{"compound": "Ni₃Pd₂", "space_group": "R3̄m", "method": "ML-r²SCAN", "spin polarisation of current [%]": 29}
{"compound": "ordered Ba₀.₅Sr₀.₅MgF₄", "space_group": "I4̄", "method": "ML-r²SCAN with spin–orbit coupling", "r2SCAN gap with the coupling [eV]": 7.5}
{"compound": "Cr₁₀GaSnN", "space_group": "P3̄m1", "method": "ML-r²SCAN", "volume [Å³/atom]": 14}
{"compound": "Hf₇Mn₄In₂Re₆", "space_group": "P6₃/mmc", "method": "ML-r²SCAN", "spin polarisation of current [%]": 4}